All values below are estimates from a machine-learned model of what the named method would give, not calculations or measurements. Some random noise has been added.

ML-estimated HSE predicts the binding energy of the complex (neutral defects, positive means attraction) for the complex formed by an interstitial Sc atom and Al-site Si in theta-alumina to be 0.2 eV.
As for the Co_i defect added to a vacancy with one In on neighbouring lattice sites in diamond-cubic Ge, the capture energy (drop in energy on adding one neutral interstitial to the neutral cluster) with ML-estimated HSE comes out at 2.53 eV.
Method: ML-estimated HSE; property: binding energy (positive if they attract) (between neutral defects); structure: interstitial Ru next to interstitial Zn in zinc-blende InP (F-43m); value: 0.93 eV.
For the interfacial segregation energy for one tantalum atom in an interstitial position at the buried interface of trivanadium silicide-covered silicon(110) (remark: an idealized interface), the ML-estimated r²SCAN value is about -2.0 eV.
ML-estimated r²SCAN+rVV10 relaxed separation energy per unit area for a layer of thallium(0001) on a substrate of zirconium carbide (001) with 4.9 atoms/nm² of aluminum sandwiched between them (remark: this method has passed no lab check, and failed one on pairs that react): 1.2 J/m2.
For the binding energy for neutral pair from neutral constituents (> 0 is attractive) of the La_Ge–Va_Si pair in zinc blende Si0.5Ge0.5 (F-43m, an ordered alloy), ML-estimated HSE yields 3.7 eV.
With the ML-estimated r²SCAN functional, the segregation energy per dopant atom for one palladium atom in an interstitial position at the boundary between SiGe(110) and a film of nickel monosilicide (remark: an idealized interface) works out to about -1.5 eV.
As for the magnesium (hcp)/silicon(111) interface with the Li_i defect (remark: an idealized interface), the interfacial segregation energy with ML-estimated r²SCAN comes out at about -0.2 eV.
According to ML-estimated r²SCAN+rVV10, the relaxed adhesion energy (work per area to split the interface, minimized over which surface keeps the impurity) for the Pt3Sn(111)/aluminum fluoride (01-12) junction incorporating 7.6 atoms of carbon per square nanometre (remark: this method failed a lab check: a work of adhesion's change between two substrates) equals 0.6 J/m2.
Going by ML-estimated r²SCAN, the segregation energy for one beryllium atom in place of a host Si atom sitting between the Au3Cu (relaxed from COD 1510492) film and the silicon(100) surface (remark: an idealized interface) should be -1.8 eV.
